Surrogate-model predictions

ML-HSE06 run on c-Si, F on Si's site next to interstitial N finished: binding energy (positive if they attract) (F_Si(+1) + N_i(0) → F_Si–N_i(+1)) = 2.89 eV
ML-estimated HSE06 run on α-Al2O3, Fe_Al-Zn_Al complex (remark: shallow levels aren't counted) finished: E_C − ε(-2/-3) = 0.18 eV
ML-predicted HSE06 run on quartz-type GeO2, F replacing an O atom paired with Sn on the Ge site finished: fixed-charge binding energy (q = +1) = 0.21 eV
ML-estimated HSE06 run on 4H-SiC (space group P63mc), In on Si's site next to Mg on Si's site (remark: shallow levels aren't counted) finished: 0/-1 level relative to the VBM = 0.62 eV
surrogate HSE06 run on hexagonal La2O3, single Zn atom replacing La paired with a single N atom replacing O at nearest-neighbour distance finished: binding energy for all-neutral constituents = 1.84 eV
surrogate HSE06 run on m-HfO2, nearest-neighbor pair of W at a Hf site and C at an O site finished: charge-neutral pair binding energy = 3.41 eV
estimated HSE06 run on diamond, Ag_C-Si_C pair (remark: shallow levels aren't counted) finished: energy of the 0/-1 transition above the valence band top = 1.55 eV
estimated HSE06 run on zinc-blende GaAs (space group F-43m), Mo on Ga's site next to Ti on Ga's site finished: energy lowering upon pairing, Mo_Ga(0) + Ti_Ga(0) → Mo_Ga–Ti_Ga(0) = 0.27 eV
estimated r2SCAN run on AlN (space group P63mc), Sb(i) carrying total charge +1, wurtzite finished: rate-limiting migration barrier = 1.33 eV
ML-estimated HSE06 run on β-Ga2O3, Hf on Ga's site next to interstitial C finished: pair binding energy for a Fermi level at the conduction band's bottom = 0.21 eV
ML-HSE06 run on zinc-blende GaP (space group F-43m), vacancy of Ga next to interstitial Cl (remark: shallow levels aren't counted) finished: transition level above valence band (+1/0) = 0.12 eV
surrogate r2SCAN run on BeO (space group P63mc), +1 state of Be-site Nb with an adjacent Be vacancy, wurtzite finished: hopping barrier for long-range diffusion = 2.66 eV